Machine-learning estimates, not calculations

## α-quartz SiO2 in P3221, Hf on Si's site next to Sr on Si's site
ML-estimated hybrid DFT (HSE06) results
binding energy (positive if they attract) (Hf_Si(0) + Sr_Si(+1) → Hf_Si–Sr_Si(+1)): 0.82 eV

## wurtzite BeO in P6_3mc, no. 186, Cr_i migration, net charge 0
surrogate hybrid DFT (HSE06) results
migration barrier: 1.07 eV